Sc4Co2PtIn (space group R-3m, no. 166) was studied in ML-r²SCAN, where its predicted bandgap equals 0.0 eV.

Tl_{Sb} in Mg2Tl3Sb3Se2S9 (space group P1, no. 1) was studied in ML-r²SCAN+rVV10 with HSE06 band edges (remark: further charges may be stable), where its acceptor ionization energy (0/-1) equals 0.8 eV.

Within ML-DD-RSH-CAM, As on Ag's site in Ag4TeSe5 (space group P-1) (remark: further charges may be stable) is found to have an acceptor ionization energy (0/-1) of 0.8 eV.

Within ML-r²SCAN, a (011)-oriented surface of ordered Pd2Ge0.5Si0.5 (space group Pnma, no. 62) is found to have a H adsorption energy (r2SCAN) of -0.3 eV.

glassy Si–Te–Se (11 at.% Si, 46 at.% Te and 43 at.% Se) was studied in ML-r²SCAN+rVV10 (remark: a learned potential made the glass), where its dens. equals 4.7 g/cm^3.

Within an ML model of a dielectric-dependent hybrid with spin–orbit coupling, the interface of β-In0.25Ga1.75O3 with β-Al0.5In0.5GaO3, coherently strained to (010)-oriented β-In0.25Ga1.75O3 (remark: this method failed a lab check) is found to have a valence band offset of β-In0.25Ga1.75O3 with respect to β-Al0.5In0.5GaO3 of -0.2 eV.

NdSb(100) [Fm-3m] on LiCl(100) [Fm-3m] was studied in ML-r²SCAN+rVV10 with HSE06 band edges (remark: this method failed a lab check; 4f levels left out), where its electron barrier height equals 3.5 eV.

glassy Ge–Se–S (26 at.% Ge, 50 at.% Se and 24 at.% S) was studied in ML-r²SCAN+rVV10 (remark: a learned potential made the glass), where its formation energy E_f equals -0.2 eV/atom.

A (112)-oriented surface of magnesium germanium diphosphide (space group I-42d, no. 122) was studied in ML-r²SCAN+rVV10, where its ionization potential equals 5.4 eV.

Within ML-HSE06, Li_{Ca} in ordered Ba0.5Ca0.5O (space group Pnma, no. 62) (remark: further charges may be stable) is found to have an acceptor ionization energy (0/-1) of 0.6 eV.

Within ML-r²SCAN with hybrid band edges, amorphous La0.5Ho0.5O0.91N0.39 on a GaN substrate (remark: a learned potential made the glass; this method failed a lab check; 4f levels left out) is found to have a conduction band offset of La0.5Ho0.5O0.91N0.39 with respect to GaN of 0.7 eV.

A (100)-oriented surface of TlMgB5O10 (space group P21/c, no. 14) was studied in ML-r²SCAN, where its ionization potential equals 7.2 eV.